Surrogate-model predictions

[ML-r2SCAN+rVV10] film of Pd(100) on BaMoO₄(101) (remark: this method failed a lab check: work of separation): work of separation = 0.74 J/m2
[ML-r2SCAN+rVV10] film of TiRe(111) on AlNbO₄(110) (remark: this method failed a lab check: work of separation): work of separation = 2.34 J/m2
[ML-r2SCAN+rVV10] film of Ag(111) on InBi(001): work of separation = 0.93 J/m2
[ML-r2SCAN+rVV10] P4/mmm FePt(101) on Fm-3m SrSe(100) (remark: this method failed a lab check: work of separation): work of separation = 0.99 J/m2
[ML-r2SCAN+rVV10] film of Ti₂O(0001) on LaSn₃(111): work of separation = 2.84 J/m2
[ML-r2SCAN+rVV10] R-3m SmSI(0001) on F-43m CuCl(100): work of separation = 0.25 J/m2
[ML-r2SCAN+rVV10] P3121 Te(10-10) on P4/nmm PrOI(001): work of separation = 0.2 J/m2
[ML-r2SCAN+rVV10] Ta(110)/Sc₂Si₂O₇(110) (remark: this method failed a lab check: a work of adhesion's change between two substrates): work of separation = 1.58 J/m2
[ML-r2SCAN+rVV10] Tl(0001)/C-ended Ti₃AlC(001) (remark: this method has passed no lab check, and failed one on pairs that react): work of separation = 1.5 J/m2
[ML-r2SCAN+rVV10] P-3m1 Ta2C(01-11) on Immm Ti3B4(001): work of separation = 4.08 J/m2
[ML-r2SCAN+rVV10] film of MgGeP₂(001) on tetragonal PbTiO₃(100): work of separation = 1.22 J/m2
[ML-r2SCAN+rVV10] film of Ag₂GeS₃(110) on MnTe(10-10): work of separation = 0.62 J/m2
[ML-r2SCAN+rVV10] film of PtIn₂(110) on ZnTe(100) (remark: this method failed a lab check: work of separation): work of separation = 0.89 J/m2
[ML-r2SCAN+rVV10] film of MgAu(110) on K₂Se(111) (remark: this method failed a lab check: work of separation): work of separation = 0.48 J/m2
[ML-r2SCAN+rVV10] film of PdCoO₂(0001) on NdOCl(001) (remark: this method failed a lab check: work of separation): work of separation = 1.08 J/m2
[ML-r2SCAN+rVV10] film of Zr₃Te(110) on AlInAs₂(100) [zincblende (110)] (remark: this method failed a lab check: work of separation): work of separation = 3.09 J/m2
[ML-r2SCAN+rVV10] film of Ti₃SiC₂(0001) on Re(10-11): work of separation = 5.71 J/m2
[ML-r2SCAN+rVV10] Pnma TiSi(110) on Fm-3m Pt(111): work of separation = 4.33 J/m2
[ML-r2SCAN+rVV10] film of Ba₂PCl(01-12) on NaYS₂(0001): work of separation = 0.95 J/m2
[ML-r2SCAN+rVV10] film of Ti₂N(110) on NbRu(111): work of separation = 4.74 J/m2
[ML-r2SCAN+rVV10] film of PaIr₃(111) on BaAg₂(011): work of separation = 2.13 J/m2
[ML-r2SCAN+rVV10] film of Cu(111) on Mo₂N(100): work of separation = 3.08 J/m2
[ML-r2SCAN+rVV10] film of NdCd(111) on Cs₂O(0001) (remark: this method failed a lab check: work of separation): work of separation = 0.63 J/m2
[ML-r2SCAN+rVV10] film of TaC(100) on HgPo(100): work of separation = 1.46 J/m2